Machine-learning estimates, not calculations

Calculations on a Pt_Si-V_Si pair in 4H-SiC with surrogate HSE06 yield a binding energy (positive if they attract) (Pt_Si(+1) + v_Si(0) → Pt_Si–v_Si(+1)) of 1.03 eV. Calculations on N on O's site next to N on O's site in monoclinic HfO2 in P21/c with surrogate HSE06 yield a binding energy (positive if they attract) (N_O(+1) + N_O(+2) → N_O–N_O(+3)) of 3.45 eV. With ML-predicted HSE06, we obtain for a K_Si-Sn_Si pair in β-Si3N4 in P6_3/m, no. 176 a binding energy (positive if they attract) (between neutral defects) of 0.46 eV. Calculations on an Ag_Al-K_i pair in wurtzite AlN in P6_3mc, no. 186 with ML-estimated HSE06 yield a binding energy (positive if they attract) (Ag_Al(-2) + K_i(+1) → Ag_Al–K_i(-1)) of 1.58 eV. Calculations on As on Si's site next to P on O's site in alpha-quartz SiO2 in P3221 with surrogate HSE06 (remark: shallow levels aren't counted) yield a transition level above valence band (0/-2) of 5.93 eV. Calculations on a Sc_In-O_i pair in bixbyite In2O3 with estimated HSE06 (remark: shallow levels aren't counted) yield a transition level above valence band (+2/+1) of 0.68 eV. With ML-HSE06, we obtain for Ni_i diffusion in tetragonal TiSrO3 in I4/mcm, no. 140 (tetragonal, charge state +1) a migration barrier of 1.7 eV. With estimated HSE06, we obtain for Pt_i diffusion in tetragonal ZrO2 in P4_2/nmc, no. 137 (tetragonal, charge state 0) a migration barrier of 1.43 eV. Calculations on a Ge_Y-In_Y pair in bixbyite Y2O3 with estimated HSE06 (remark: shallow levels aren't counted) yield a transition level above valence band (-1/-2) of 5.13 eV. Calculations on a pair made of As incorporated on the Ga sublattice and vanadium at an interstitial site in monoclinic Ga2O3 with ML-predicted HSE06 yield a binding energy (positive if they attract) (As_Ga(0) + vanadium_i(+1) → As_Ga–vanadium_i(+1)) of 0.71 eV. Calculations on a Si_O-Zn_Al pair in corundum (Al2O3) with ML-predicted HSE06 yield a binding energy (positive if they attract) (Si_O(+6) + Zn_Al(-1) → Si_O–Zn_Al(+5)) of 3.53 eV. Calculations on C on Si's site next to interstitial C in ZrSiO4 in I41/amd with ML-estimated HSE06 yield a binding energy (positive if they attract) (between neutral defects) of 2.32 eV. Calculations on a Se_Si-K_i pair in diamond cubic Si with surrogate HSE06 (remark: shallow levels aren't counted) yield a transition level above valence band (+2/+1) of 0.24 eV. Calculations on a Ba_C-S_C pair in cubic C in Fd-3m, no. 227 with ML-HSE06 (remark: shallow levels aren't counted) yield a transition level above valence band (+1/0) of 1.79 eV. With ML-predicted HSE06, we obtain for a Ca_Ga-Li_i pair in zinc-blende GaP a binding energy (positive if they attract) (Ca_Ga(-1) + Li_i(+1) → Ca_Ga–Li_i(0)) of 0.53 eV. With surrogate HSE06, we obtain for a C_N-Y_Ga pair in wurtzite GaN a binding energy (positive if they attract) (between neutral defects) of 0.18 eV. Calculations on an O_Zn-Sb_Ga pair in monoclinic ZnGaInO4 in P2/m, no. 10 (alloy with ordered site occupancy) with ML-predicted HSE06 (remark: shallow levels aren't counted) yield a transition level above valence band (+3/+2) of 0.79 eV. Calculations on Mo migration by the interstitial mechanism in WSe2 in P63/mmc (bulk 2H, charge 0) with ML-estimated r²SCAN yield a migration barrier of 1.45 eV.